C7H5KO5S [P-1, triclinic] by ML-r²SCAN+rVV10 -> m_h 9 m₀
Ba4In3As3O16 [P1, triclinic] by ML-r²SCAN+U and HSE06 -> optical dielectric constant 3.4
(201) Ce5In2Si2Ge3Ir3 surface [Pnma, orthorhombic] by ML-DFT (r2SCAN) -> WF 3.4 eV
amorphous SiZrTiOx (Si:Zr:Ti = 74:13:13) by ML-r²SCAN+rVV10 (remark: a learned potential made the glass) -> material density 2.7 g/cm3
Zn2Au2S5 [R3m] by ML-hybrid DFT (HSE06) -> estimated bandgap 0.2 eV
LiTi2V3O12 [Cmcm, orthorhombic] by ML-DFT (PBEsol) -> estimated bandgap 2.2 eV
WRe2Os2C [P-6m2] by ML-DFT (r2SCAN) -> formation enthalpy 0.0 eV atom⁻¹
Nb5C3 [I4/mcm, tetragonal] by ML-DFT (r2SCAN) -> ρ(300 K) 35 uOhm cm
La2W3O12 (lanthanum(III) tungstate) [Ia-3d, cubic] by ML-r²SCANh -> optical dielectric constant 2.8
Rb2Na2SeS [P4mm], V on Na's site by ML-r²SCAN+rVV10 with HSE06 band edges (remark: further charges may be stable) -> donor level (+/0) above E_v 2.7 eV
(10-10) Cs15Rb10Na5As6N4 surface [P63/mmc, hexagonal], from the bulk band edges by ML-DFT (r2SCAN) -> E_vac − E_VBM 1.8 eV
β-Ga2O3/β-Al1.25In0.5Ga0.25O3 heterojunction, (001) orientation, at the in-plane lattice constant of β-Al0.5Ga1.5O3 by an ML model of a dielectric-dependent hybrid + SOC (remark: this method failed a lab check) -> conduction-band offset (β-Al1.25In0.5Ga0.25O3 minus β-Ga2O3) 0.4 eV
La3Mg/alumina by ML-DFT (r2SCAN) (remark: a learned potential made the glass) -> unrelaxed W_sep 2.9 J/m^2
In4Ga4GeBi2S16 [I-42m, tetragonal], V(Bi) by ML-DD-RSH-CAM (remark: further charges may be stable) -> acceptor level (0/-) above E_v 0.8 eV
Pb5Bi6O18 [Fd-3m, cubic] by ML-DFT (r2SCAN) -> formation enthalpy -1.1 eV atom⁻¹
Al4Ga2Ni3Ge3O18 [P21] by ML-hybrid DFT (HSE06) -> estimated bandgap 4.4 eV
Sc5Ta6NbMo5W15 [R-3m, rhombohedral] by ML-DFT (r2SCAN) -> formation enthalpy 0.0 eV atom⁻¹
Ti5Sn [P-3m1, trigonal] by ML-DFT (r2SCAN) -> free-carrier plasma frequency 2.0 eV
Bi3V on amorphous Al2O3 with 7 O/nm² between them by ML-DFT (r2SCAN) (remark: a learned potential made the glass) -> unrelaxed W_sep 1.9 J/m^2
C4H4S4 [Pc] by ML-hybrid DFT (HSE06) -> estimated bandgap 3.5 eV
(11-2) Rb4Na6Sb6S9 surface [C2/c, monoclinic] by an ML model of the study of adsorption in HSE06 (starting from r²SCAN+rVV10's structures) -> energy of adsorption of CO from the Heyd–Scuseria–Ernzerhof (HSE06) functional -0.2 eV
CoZn7O8 [Cm], interstitial H by ML-r²SCAN with HSE06 band edges (remark: further charges may be stable) -> donor level (+/0) above E_v 2.2 eV
(111) MgTiZn2 surface [P4/mmm, tetragonal] by ML-DFT (r2SCAN) -> WF 4.1 eV
Cs6PtAl4S10 [P-1] by ML-hybrid DFT (HSE06) -> estimated bandgap 3.3 eV
Fe3Ta/silica by ML-DFT (r2SCAN) (remark: a learned potential made the glass) -> unrelaxed W_sep 1.9 J/m^2
Ir(111) on WSi2(001) (molybdenum disilicide structure) by ML-r²SCAN+rVV10 (remark: this method failed a lab check) -> work of separation (WoS) 5.0 J/m^2
amorphous Sb60Y40 oxynitride with 24% N by ML-DFT (r2SCAN) (remark: a learned potential made the glass) -> estimated band gap including tail states 2.4 eV
C2/c Nb2O5(100) on Immm K2PtSe2(001), fit 3 by ML-r²SCAN+rVV10 (remark: this method failed a lab check) -> work of interfacial separation 0.5 J/m^2
barium zinc fluoride (010) [Cmc21] covered by SRO(100) [Pnma] by ML-r²SCAN+rVV10 with HSE06 band edges (remark: this method failed a lab check) -> Schottky barrier Φ_n 1.8 eV
MgTe [F-43m], Mg migration by the vacancy mechanism, charge: 2, path: the easiest by ML-HSE06 on a learned potential's paths -> barrier height for migration 0.7 eV
α-FeSi2 contact on α-Ga2O3(0001) by ML-DFT (r2SCAN) -> specific interface energy γ_i -1.5 J/m^2
Co2AlSi2(01-11) [P-3m1] covered by tantalum diboride (10-11) [P6/mmm] by ML-r²SCAN+rVV10 (remark: this method failed a lab check) -> work of interfacial separation 2.7 J/m^2